# Surrogate-model predictions for possibly hypothetical materials

ML-HSE06 run on magnesium tantalum gold oxide (Mg2Ta5Au3O19) [I2_12_12_1, No. 24], carbon substituting for oxygen (CO) (remark: further charges may be stable) finished: transition level ε(0/−) measured from the VBM = 2.36 eV
ML-r2SCAN with HSE06's shift run on non-crystalline Ba0.58Si0.42O0.57N0.57 (remark: a learned potential made the glass; this method failed a lab check) finished: estimated Tauc band gap = 3.12 eV
ML-HSE06 run on CaMgSi [Pnma], Co on Mg's site (remark: further charges may be stable) finished: transition level ε(+/0) measured from the VBM = 0.01 eV
ML-r²SCAN run on In2BN3 [Cmc2_1, No. 36] finished: B_0 = 178 GPa
ML-r2SCAN+rVV10 with HSE06 band edges run on diamond-structured C(110) with a Re(0001) overlayer finished: n-type SBH = 4.21 eV
ML-r2SCAN+rVV10 run on cubic BP(100)/tetragonal Sr2TiO4(001) interface, fit 2 (remark: this method failed a lab check) finished: ideal work of separation (W_sep) = 1.64 J/m^2
ML-r2SCAN+rVV10 run on cesium aluminum fluoride (CsAlF4) [P4/mbm, No. 127] finished: valence-band hole effective mass = 5.1 m_0
ML-r²SCAN run on Sr2Fe2Se4N5 [P-1], (011) surface finished: work function φ = 4.94 eV